Task: estimate the ML-HSE06 result for monoclinic K8Rb4Mg2PbCl18 (No. 12).
Answer: electronic dielectric constant 2.43

Task: estimate the ML-HSE06, on the structure from r2SCAN+rVV10 result for triclinic K2LiAsO4 (No. 1).
Answer: high-frequency dielectric constant (HSE06) 2.46

Task: estimate the ML-HSE06 result for tetragonal Sr3Hg2O4Cl2 (No. 139).
Answer: electronic dielectric constant 3.54

Task: estimate the ML-r²SCAN result for orthorhombic YTlO3 (No. 33).
Answer: r2SCAN high-frequency relative permittivity 5.07

Q: What does ML-r²SCAN give for Li2Hf3ZrP6O24 (P-3m1)?
A: The electronic dielectric constant is 2.84.

Task: estimate the ML-HSE06 result for elpasolite K2NaFeF6.
Answer: electronic dielectric constant 2.07

Q: What does ML-HSE06 give for cubic Fr2AgInF6 (No. 225)?
A: The electronic dielectric constant is 2.48.

Task: estimate the ML-r²SCAN result for Li2SO4 (P21/c).
Answer: r2SCAN high-frequency relative permittivity 2.20

Q: What does ML-HSE06 give for hexagonal BaInI3 (No. 176)?
A: The electronic dielectric constant is 4.72.

Task: estimate the ML-HSE06 result for V2W2O11 (R-3m).
Answer: electronic dielectric constant 5.43

Q: What does ML-HSE06 give for Cs2CaMnF6 (Fm-3m)?
A: The electronic dielectric constant is 2.30.

Q: What does ML-HSE06 give for monoclinic Na2CaSi2O6 (No. 4)?
A: The electronic dielectric constant is 2.44.